A fitted model's guesses for possibly hypothetical materials (not calculations)

crystal & method & remark & conduction band offset of In$_{0.6875}$Ga$_{0.3125}$P with respect to In$_{0.375}$Ga$_{0.625}$P [eV] \\
\hline
In$_{x}$Ga$_{1-x}$P (x = 0.375)/In$_{x}$Ga$_{1-x}$P (x = 0.6875) heterostructure on a (001) In$_{0.625}$Ga$_{0.375}$P substrate & ML-HSE06 + spin-orbit coupling & this method failed a lab check & -0.21 \\